Estimates for ideal, clean interfaces

estimated r²SCAN+rVV10 gives P63/mmc Ru2B3(10-11) on Fm-3m Cu(111) a work of separation of 3.7 J/m².
estimated r²SCAN+rVV10 predicts that Al (001)/WO3 (010) (remark: this method failed a lab check: a work of adhesion's change between two substrates) has a work of separation of 1.6 J/m².
estimated r²SCAN+rVV10 gives the TaTe4 (100) [P4/mcc]/K2PtCl6 (100) [Fm-3m] interface (remark: this method failed a lab check: work of separation) a work of separation of 0.2 J/m².
estimated r²SCAN+rVV10 predicts that the ScNbO4 (110) [P2/c]/CsCl (110) [Pm-3m] interface has a work of separation of 0.4 J/m².